Estimated by a model fitted to DFT

With surrogate r2SCAN, we obtain for P migration by the interstitial mechanism in SiC [P63mc] (4H, charge +1) a migration barrier of 1.61 eV.